A fitted model's guesses for real and hypothetical materials (not calculations):

When amorphous Co78B11Zr11 is calculated with ML-r2SCAN meta-GGA (remark: a learned potential made the glass; the modulus is about 15% above a fully relaxed glass's), the elastic modulus (E) is 151 GPa.

When boron silicon oxide glass (Si/(B+Si) = 0.42) is calculated with ML-r2SCAN+rVV10 (remark: a learned potential made the glass), the elastic modulus (E) is 35 GPa.

When Sb-Te-Ge glass (27 at.% Te and 7 at.% Ge, balance Sb) is calculated with ML-r2SCAN+rVV10 (remark: a learned potential made the glass), the elastic modulus (E) is 28 GPa.

When amorphous Sb38Zr62 is calculated with ML-r2SCAN+rVV10 (remark: a learned potential made the glass), the elastic modulus (E) is 90 GPa.

When tantalum germanium tellurium oxide glass (Ge/(Ta+Ge+Te) = 0.27, Te/(Ta+Ge+Te) = 0.12) is calculated with ML-r2SCAN+rVV10 (remark: a learned potential made the glass), the elastic modulus (E) is 78 GPa.

We ran ML-r2SCAN+rVV10 on amorphous Zr48Hf36La16 oxide (remark: a learned potential made the glass) and found that its elastic modulus (E) is 129 GPa.

We ran ML-r2SCAN+rVV10 on amorphous Si52Te48 oxide (remark: a learned potential made the glass) and found that its elastic modulus (E) is 53 GPa.

We ran ML-r2SCAN meta-GGA on non-crystalline Co-Ni-Hf (26 at.% Ni and 18 at.% Hf, balance Co) (remark: a learned potential made the glass; the modulus is about 15% above a fully relaxed glass's) and found that its elastic modulus (E) is 142 GPa.

When a-Si24H33N43 (density 2.001 g/cm³) is calculated with ML-r2SCAN+rVV10 (remark: a learned potential made the glass), the elastic modulus (E) is 102 GPa.

We ran ML-r2SCAN+rVV10 on SiB0.754 glass (density 1.956 g/cm³) (remark: a learned potential made the glass) and found that its elastic modulus (E) is 105 GPa.

When amorphous Si65H35 at 2.452 g/cm³ is calculated with ML-r2SCAN+rVV10 (remark: a learned potential made the glass), the elastic modulus (E) is 114 GPa.

We ran ML-r2SCAN+rVV10 on Sn5SiTe4 glass (remark: a learned potential made the glass) and found that its elastic modulus (E) is 30 GPa.

When Ge-Sn-S glass (30 at.% Sn and 12 at.% S, balance Ge) is calculated with ML-r2SCAN+rVV10 (remark: a learned potential made the glass), the elastic modulus (E) is 62 GPa.

When Ge-Te-Se glass (34 at.% Te and 23 at.% Se, balance Ge) is calculated with ML-r2SCAN+rVV10 (remark: a learned potential made the glass), the elastic modulus (E) is 25 GPa.

When non-crystalline W-Ir-Pt (32 at.% Ir and 8 at.% Pt, balance W) is calculated with ML-r2SCAN meta-GGA (remark: a learned potential made the glass; the modulus is about 15% above a fully relaxed glass's), the elastic modulus (E) is 218 GPa.

We ran ML-r2SCAN+rVV10 on H-Nb glass (46 at.% Nb, balance H, density 1.887 g/cm³) (remark: a learned potential made the glass) and found that its elastic modulus (E) is 133 GPa.

We ran ML-r2SCAN+rVV10 on amorphous Si90N10 oxynitride with 63% N (remark: a learned potential made the glass) and found that its elastic modulus (E) is 199 GPa.

We ran ML-r2SCAN+rVV10 on amorphous Te52Y27Co11As10 oxide (remark: a learned potential made the glass) and found that its elastic modulus (E) is 56 GPa.

When WON glass (27.5 at.% W, 52.2 at.% O and 20.3 at.% N) is calculated with ML-r2SCAN+rVV10 (remark: a learned potential made the glass), the elastic modulus (E) is 72 GPa.

When aluminum germanium titanium niobium oxide glass (Ge/(Al+Ge+Ti+Nb) = 0.15, Ti/(Al+Ge+Ti+Nb) = 0.08, Nb/(Al+Ge+Ti+Nb) = 0.04) is calculated with ML-r2SCAN+rVV10 (remark: a learned potential made the glass), the elastic modulus (E) is 142 GPa.

We ran ML-r2SCAN+rVV10 on Sb-Te-Si glass (27 at.% Te and 15 at.% Si, balance Sb) (remark: a learned potential made the glass) and found that its elastic modulus (E) is 29 GPa.

We ran ML-r2SCAN+rVV10 on amorphous Ta43Si33Zr17Y7 oxide (remark: a learned potential made the glass) and found that its elastic modulus (E) is 84 GPa.

When titanium yttrium oxide glass (Ti0.91Y0.09O1.955) is calculated with ML-r2SCAN+rVV10 (remark: a learned potential made the glass), the elastic modulus (E) is 125 GPa.

When amorphous Sr57Te38Mo5 oxide is calculated with ML-r2SCAN+rVV10 (remark: a learned potential made the glass), the elastic modulus (E) is 41 GPa.